Task: estimate the ML-r²SCAN result for Mg2RhZn (space group P4/mmm).
Answer: Drude plasma frequency 6.08 eV

Q: What does ML-HSE give for Au3Ni3Ga2 (space group Pmmm, orthorhombic)?
A: The estimated band gap is 0.00 eV.